Surrogate-model predictions

Nb4N5 (100) on a KAs (001) substrate; surrogate r2SCAN+rVV10 (remark: this method failed a lab check: work of separation); ideal work of separation 0.7 J m-2
Pt (100) on a CaIn2P2 (10-12) substrate; surrogate r2SCAN+rVV10 (remark: this method failed a lab check: work of separation); ideal work of separation 3.6 J m-2
AlN (11-20) on a ZnPtF6 (01-12) substrate; surrogate r2SCAN+rVV10; ideal work of separation 1.7 J m-2
CoSi (110) on a Mg2Ge (110) substrate; surrogate r2SCAN+rVV10 (remark: this method failed a lab check: work of separation); ideal work of separation 2.2 J m-2